A fitted model's guesses:

Formula; Space group; Theory; Remark; Result
Mg6AlGa2H21; C2/c; ML-r²SCAN; -; bulk modulus 35.5 GPa
HfSe2 (0001)/RbPrSe2 (0001) heterostructure, fit 3; -; ML-r2SCAN+rVV10 with HSE06 band edges; 4f levels left out; valence offset (film less substrate) -0.67 eV